an ML model of a learned potential gives amorphous Sb22Si30S48 a density of 2.66 g/cm³.
an ML model of a learned potential predicts that a-(La2O3)0.486(Al2O3)0.419(SiO2)0.095 has a density of 4.81 g/cm³.
an ML model of a learned potential predicts that amorphous As36Sb16Ge13Se35 has a density of 4.78 g/cm³.
an ML model of a learned potential predicts that a-(GeO2)0.944(Al2O3)0.026(TiO2)0.031 has a density of 3.12 g/cm³.
an ML model of a learned potential predicts that amorphous Sb15Ge19Te53Se13 has a density of 5.41 g/cm³.
an ML model of a learned potential gives a-Si0.5Sr0.37La0.13O1.341N0.149 a density of 3.89 g/cm³.
an ML model of a learned potential predicts that a-(Al2O3)0.613(MgO)0.306(SiO2)0.081 has a density of 2.86 g/cm³.
an ML model of a learned potential gives a-(Ta2O5)0.35(SiO2)0.571(La2O3)0.079 a density of 5.14 g/cm³.
an ML model of a learned potential gives amorphous Ge63Te17Se20 a density of 4.95 g/cm³.
an ML model of a learned potential predicts that amorphous Si70Al19Ta11 oxynitride with 10% N has a density of 2.98 g/cm³.
an ML model of a learned potential gives a-(Ta2O5)0.37(Al2O3)0.311(SiO2)0.235(TiO2)0.084 a density of 4.89 g/cm³.
an ML model of a learned potential predicts that a-(SiO2)0.883(Sc2O3)0.117 has a density of 2.41 g/cm³.
an ML model of a learned potential predicts that amorphous Ti70La15Si15 oxide has a density of 4.44 g/cm³.
an ML model of a learned potential gives amorphous Si54Y36La10 oxide a density of 3.84 g/cm³.
an ML model of a learned potential predicts that a-(SiO2)0.824(La2O3)0.094(Ta2O5)0.082 has a density of 3.57 g/cm³.
an ML model of a learned potential predicts that amorphous As35Ge9S41Te15 has a density of 3.68 g/cm³.
an ML model of a learned potential gives a-Si0.76Al0.17La0.07O1.462N0.279 a density of 2.78 g/cm³.
an ML model of a learned potential predicts that a-(Y2O3)0.526(Al2O3)0.228(SiO2)0.246 has a density of 4.31 g/cm³.
an ML model of a learned potential gives amorphous La71As29 oxide a density of 5.54 g/cm³.
an ML model of a learned potential gives a-(Ga2O3)0.504(TiO2)0.45(Al2O3)0.047 a density of 4.27 g/cm³.
an ML model of a learned potential gives a-(Al2O3)0.344(Y2O3)0.219(SiO2)0.438 a density of 3.43 g/cm³.
an ML model of a learned potential gives a-As67Te33 (at.%) a density of 5.12 g/cm³.
an ML model of a learned potential gives amorphous Y52As32Ta16 oxide a density of 5.23 g/cm³.
an ML model of a learned potential gives amorphous Si79Mg21 oxynitride with 18% N a density of 2.52 g/cm³.
an ML model of a learned potential predicts that a-Al0.73Ge0.22Ti0.05O0.869N0.511 has a density of 3.33 g/cm³.
an ML model of a learned potential predicts that a-Ge15Sb16Se69 (at.%) has a density of 4.51 g/cm³.
an ML model of a learned potential gives amorphous Si87Ta13 oxide a density of 2.84 g/cm³.
an ML model of a learned potential predicts that a-Te0.56La0.25Sc0.19O1.295N0.324 has a density of 5.02 g/cm³.
an ML model of a learned potential predicts that a-(Al2O3)0.331(SiO2)0.529(Y2O3)0.14 has a density of 3.11 g/cm³.
an ML model of a learned potential predicts that amorphous Ti30S58Te12 has a density of 3.78 g/cm³.
an ML model of a learned potential predicts that a-Ge26As4Te29Se41 (at.%) has a density of 4.56 g/cm³.
an ML model of a learned potential predicts that a-(SiO2)0.684(Al2O3)0.184(Ta2O5)0.132 has a density of 3.33 g/cm³.